Surrogate-model predictions

compound	method	remark	result
R-3m KBiS2(10-14) on P42/mnm MgH2(101)	ML-estimated r²SCAN+rVV10	-	interface separation energy 0.58 J/m²
I4/mcm Mo5Si3(110)/P2_13 PdGa(110) stack	ML-estimated r²SCAN+rVV10	-	interface separation energy 3.57 J/m²
R-3m PtCoO2(0001) on C2221 Y3TaO7(110)	ML-estimated r²SCAN+rVV10	this method failed a lab check: work of separation	interface separation energy 2.69 J/m²
P4/nmm TaMoN(001)/P-4m2 Ga2AsP(112) [zincblende (110)] stack	ML-estimated r²SCAN+rVV10	this method failed a lab check: work of separation	interface separation energy 1.17 J/m²
P6_3/mmc Ru(10-10)/R-3m Ba3P2O8(01-15) stack	ML-estimated r²SCAN+rVV10	this method failed a lab check: work of separation	interface separation energy 1.18 J/m²
Pm-3m RbAu(100)/P4/nmm PrOI(001) stack	ML-estimated r²SCAN+rVV10	-	interface separation energy 0.28 J/m²
Mo2N(100)–Mg(0001) interface	ML-estimated r²SCAN+rVV10	this method has passed no lab check, and failed one on pairs that react	work of interfacial separation per unit area 2.33 J/m²
Immm Rb2PtS2(001)/Fm-3m Mg2Sn(110) stack	ML-estimated r²SCAN+rVV10	-	interface separation energy 0.25 J/m²
P-6m2 WC(11-20)/I4/m Hf5Te4(110) stack	ML-estimated r²SCAN+rVV10	-	interface separation energy 2.31 J/m²
P-31m CdAs2O6(10-11)/Pmn2_1 Cu2CdSiS4(110) stack	ML-estimated r²SCAN+rVV10	-	interface separation energy 0.41 J/m²
Cmcm BaPd(010) on Pm-3m ScPt3(100)	ML-estimated r²SCAN+rVV10	-	interface separation energy 2.07 J/m²
Pm-3m ScRh3(110) on Pbam Y4C5(010)	ML-estimated r²SCAN+rVV10	-	interface separation energy 4.03 J/m²
Fm-3m MgO(100)/P-3m1 Ge2As2Te5(0001) stack	ML-estimated r²SCAN+rVV10	-	interface separation energy 0.33 J/m²
P-6m2 WC(10-10) on Pm-3m NdCd(111)	ML-estimated r²SCAN+rVV10	-	interface separation energy 3.05 J/m²
I4_1md TaP(101)/Fm-3m Au(110) stack	ML-estimated r²SCAN+rVV10	-	interface separation energy 2.68 J/m²
Pm-3m LuMg(100)/R-3m LiRhO2(10-14) stack	ML-estimated r²SCAN+rVV10	this method failed a lab check: work of separation	interface separation energy 4.09 J/m²
Fm-3m Cu(110)/Fm-3m Rb2PtCl6(110) stack	ML-estimated r²SCAN+rVV10	this method failed a lab check: work of separation	interface separation energy 0.66 J/m²
Fm-3m ZrN(100)/P2_13 PtAl(110) stack	ML-estimated r²SCAN+rVV10	-	interface separation energy 2.45 J/m²
Hf(0001) on LaInO3(100) (orthorhombic perovskite structure)	ML-estimated r²SCAN+rVV10	this method failed a lab check: a work of adhesion's change between two substrates	work of interfacial separation per unit area 3.87 J/m²
CoSi(001)–Pt(111) interface	ML-estimated r²SCAN+rVV10	this method has passed no lab check, and failed one on pairs that react	work of interfacial separation per unit area 3.82 J/m²
Fm-3m YSe(100) on Pm-3m UO3(110)	ML-estimated r²SCAN+rVV10	this method failed a lab check: work of separation	interface separation energy 2.2 J/m²
R-3m BaTiF6(10-10) on Cmmm CdUO4(010)	ML-estimated r²SCAN+rVV10	-	interface separation energy 0.45 J/m²
R-3m PdCoO2(01-12)/Pna2_1 BeSiN2(010) stack	ML-estimated r²SCAN+rVV10	this method failed a lab check: work of separation	interface separation energy 1.64 J/m²
P4_2/mnm SnO2(101)/C2/c Nb2O5(100) stack	ML-estimated r²SCAN+rVV10	-	interface separation energy 3.04 J/m²
Nb2O5(111)–Zn(0001) interface	ML-estimated r²SCAN+rVV10	this method failed a lab check: a work of adhesion's change between two substrates	work of interfacial separation per unit area 0.47 J/m²
P2_1/m Ir4Si5(001)/P6_3mc InN(10-10) stack	ML-estimated r²SCAN+rVV10	this method failed a lab check: work of separation	interface separation energy 3.53 J/m²
C2/m Nb2Se(100) on Fm-3m K2Te(110)	ML-estimated r²SCAN+rVV10	this method failed a lab check: work of separation	interface separation energy 0.6 J/m²
P4/nmm LaOF(100)/Pnma YScO3(001) stack	ML-estimated r²SCAN+rVV10	-	interface separation energy 1.54 J/m²
P63/mmc Hf(0001) on Pm-3m ScRh3(111)	ML-estimated r²SCAN+rVV10	-	interface separation energy 5.12 J/m²
I4_1md TaAs(001)/I4/mmm TaNi2(001) stack	ML-estimated r²SCAN+rVV10	-	interface separation energy 4.34 J/m²
Im-3m W(110) on Cmmm Nb5B6(010)	ML-estimated r²SCAN+rVV10	-	interface separation energy 5.09 J/m²
Pm-3m NbIr3(110) on Pm-3m NbO(100)	ML-estimated r²SCAN+rVV10	-	interface separation energy 4.91 J/m²